amorphous niobium-silicon-tellurium (47 at.% Nb, 16 at.% Si and 37 at.% Te) was studied in ML-r2SCAN+rVV10 (remark: a learned potential made the glass), where its modulus of elasticity equals 65 GPa.
amorphous Sn62Ga24Ge14 oxide was studied in ML-r2SCAN+rVV10 (remark: a learned potential made the glass), where its modulus of elasticity equals 121 GPa.
Within ML-r2SCAN+rVV10, amorphous Ta-Al-Hf-O (cation ratio Ta:Al:Hf = 46:41:13) (remark: a learned potential made the glass) is found to have a modulus of elasticity of 116 GPa.
Within ML-r2SCAN+rVV10, amorphous zinc-tellurium-selenium (9 at.% Zn, 22 at.% Te and 69 at.% Se) (remark: a learned potential made the glass) is found to have a modulus of elasticity of 17 GPa.
Within ML-r2SCAN+rVV10, amorphous Sn45Si33Ga22 oxide (remark: a learned potential made the glass) is found to have a modulus of elasticity of 94 GPa.
Within ML-r2SCAN+rVV10, amorphous Ti45La32N23 at 3.587 g/cm³ (remark: a learned potential made the glass) is found to have a modulus of elasticity of 184 GPa.
Within ML-r2SCAN+rVV10, amorphous arsenic-antimony-tellurium (24 at.% As, 30 at.% Sb and 46 at.% Te) (remark: a learned potential made the glass) is found to have a modulus of elasticity of 22 GPa.
amorphous nickel-titanium-boron-phosphorus (68 at.% Ni, 3 at.% Ti, 16 at.% B and 13 at.% P) was studied in ML-DFT (r2SCAN) (remark: a learned potential made the glass; the modulus is about 15% above a fully relaxed glass's), where its modulus of elasticity equals 134 GPa.
amorphous Si83Al17 oxynitride with 19% N was studied in ML-r2SCAN+rVV10 (remark: a learned potential made the glass), where its modulus of elasticity equals 104 GPa.
Within ML-r2SCAN+rVV10, amorphous In-Sn-Si-O (cation ratio In:Sn:Si = 63:31:6) (remark: a learned potential made the glass) is found to have a modulus of elasticity of 111 GPa.
amorphous (Ga$_{0.6}$B$_{0.24}$La$_{0.16}$)$_2$O$_3$ was studied in ML-r2SCAN+rVV10 (remark: a learned potential made the glass), where its modulus of elasticity equals 86 GPa.
amorphous iron-yttrium-boron (75 at.% Fe, 6 at.% Y and 19 at.% B) was studied in ML-DFT (r2SCAN) (remark: a learned potential made the glass; the modulus is about 15% above a fully relaxed glass's), where its modulus of elasticity equals 146 GPa.
amorphous In-Zn-Ga-Si-O (cation ratio In:Zn:Ga:Si = 66:12:11:11) was studied in ML-r2SCAN+rVV10 (remark: a learned potential made the glass), where its modulus of elasticity equals 102 GPa.
amorphous W/Ga-doped In$_2$O$_3$ (13 cation % W and 7 cation % Ga) was studied in ML-r2SCAN+rVV10 (remark: a learned potential made the glass), where its modulus of elasticity equals 98 GPa.
amorphous tungsten-nitrogen (58 at.% W and 42 at.% N) was studied in ML-DFT (r2SCAN) (remark: a learned potential made the glass; the modulus is about 15% above a fully relaxed glass's), where its modulus of elasticity equals 230 GPa.
Within ML-DFT (r2SCAN), amorphous iron-cobalt-calcium-silicon (39 at.% Fe, 34 at.% Co, 20 at.% Ca and 7 at.% Si) (remark: a learned potential made the glass; the modulus is about 15% above a fully relaxed glass's) is found to have a modulus of elasticity of 78 GPa.
Within ML-r2SCAN+rVV10, amorphous germanium-silicon-selenium (30 at.% Ge, 3 at.% Si and 67 at.% Se) (remark: a learned potential made the glass) is found to have a modulus of elasticity of 15 GPa.
Within ML-r2SCAN+rVV10, amorphous B-Si-O (cation ratio B:Si = 73:27) (remark: a learned potential made the glass) is found to have a modulus of elasticity of 32 GPa.
amorphous Si-Zr-Sr-O (cation ratio Si:Zr:Sr = 50:39:11) was studied in ML-r2SCAN+rVV10 (remark: a learned potential made the glass), where its modulus of elasticity equals 82 GPa.
Within ML-r2SCAN+rVV10, amorphous Ag70Li30 oxide (remark: a learned potential made the glass) is found to have a modulus of elasticity of 60 GPa.
amorphous tantalum-tungsten-boron (58 at.% Ta, 12 at.% W and 30 at.% B) was studied in ML-DFT (r2SCAN) (remark: a learned potential made the glass; the modulus is about 15% above a fully relaxed glass's), where its modulus of elasticity equals 242 GPa.
amorphous Co50Hf13B18Mo19 was studied in ML-DFT (r2SCAN) (remark: a learned potential made the glass; the modulus is about 15% above a fully relaxed glass's), where its modulus of elasticity equals 173 GPa.
Within ML-r2SCAN+rVV10, amorphous Si-P-Lu-O (cation ratio Si:P:Lu = 49:28:23) (remark: a learned potential made the glass) is found to have a modulus of elasticity of 64 GPa.
Within ML-r2SCAN+rVV10, amorphous Ta68B32 oxide (remark: a learned potential made the glass) is found to have a modulus of elasticity of 78 GPa.
Within ML-r2SCAN+rVV10, amorphous Zr57N43 oxynitride with 22% N (remark: a learned potential made the glass) is found to have a modulus of elasticity of 120 GPa.
amorphous As38Ga7Te55 was studied in ML-r2SCAN+rVV10 (remark: a learned potential made the glass), where its modulus of elasticity equals 21 GPa.
amorphous Al-B-Ge-O (cation ratio Al:B:Ge = 59:34:7) was studied in ML-r2SCAN+rVV10 (remark: a learned potential made the glass), where its modulus of elasticity equals 110 GPa.
amorphous Sb30Ge9Se33Te28 was studied in ML-r2SCAN+rVV10 (remark: a learned potential made the glass), where its modulus of elasticity equals 19 GPa.
Within ML-r2SCAN+rVV10, amorphous Si$_{21.2}$Zr$_{17.3}$O$_{30.8}$N$_{30.8}$ (remark: a learned potential made the glass) is found to have a modulus of elasticity of 144 GPa.
Within ML-r2SCAN+rVV10, amorphous Ge-Ti-Si-La-O (cation ratio Ge:Ti:Si:La = 38:28:23:11) (remark: a learned potential made the glass) is found to have a modulus of elasticity of 69 GPa.
Within ML-r2SCAN+rVV10, amorphous W-Ti-Zr-O (cation ratio W:Ti:Zr = 40:40:20) (remark: a learned potential made the glass) is found to have a modulus of elasticity of 69 GPa.
Within ML-r2SCAN+rVV10, amorphous (B$_{0.65}$La$_{0.35}$)$_2$O$_3$ (remark: a learned potential made the glass) is found to have a modulus of elasticity of 67 GPa.